These calculated values have been blurred a little, so none is exact.

When the vacancy–Hf complex (V$_\text{O}$–Hf$_\text{In}$) in bixbyite In$_2$O$_3$ (No. 206) is treated with approximate HSE06, the binding energy (positive means attraction) for neutral pair from neutral constituents is about -0.1 eV.
Approximate HSE06 puts the binding energy (positive means attraction) for neutral pair from neutral constituents for N on O's site next to a vacancy of O in α-quartz GeO2 (P3121) (remark: N_O–v_O(0) has rearranged away from the named sites) at about 1.04 eV.
Entry for the F–B complex (F$_\text{i}$–B$_\text{Si}$) in α-quartz SiO$_2$ (No. 154) (remark: B_Si–F_i(0) can rearrange into a lower defect; B_Si–F_i can rearrange into a lower defect; F_i can rearrange into a lower defect): approximate HSE06 binding energy (positive means attraction) for neutral pair from neutral constituents = 3.24 eV.
For a system consisting of the H–La complex (H$_\text{i}$–La$_\text{Hf}$) in monoclinic HfZrO$_4$ (No. 7, atomically ordered alloy), the approximate HSE06 binding energy (positive means attraction) for neutral pair from neutral constituents is 4.5 eV.
In this work, the binding energy (positive means attraction) for neutral pair from neutral constituents for the O–N complex (O$_\text{P}$–N$_\text{P}$) in zinc blende InP at the approximate HSE06 level is 0.2 eV.
The entry for Mg on Zr's site next to Sr on Zr's site in monoclinic ZrO2 (P21/c) (remark: the host may rearrange around Mg_Zr–Sr_Zr(0); the host may rearrange around Sr_Zr(0)) records the approximate HSE06 binding energy (positive means attraction) for neutral pair from neutral constituents as 0.41 eV.
The predicted binding energy (positive means attraction) for neutral pair from neutral constituents for a vacancy of In next to interstitial H in InGaZnO4 (P2/m, an ordered alloy) (remark: the host may rearrange around v_In–H_i(0); the host may rearrange around v_In(0)), using approximate HSE06, is 2.93 eV.
Note that the approximate HSE06 binding energy (positive means attraction) for neutral pair from neutral constituents for Se on Si's site next to interstitial Si in diamond cubic Si (Fd-3m) (remark: Se_Si–Si_i(0) has rearranged away from the named sites) is about 3.79 eV.
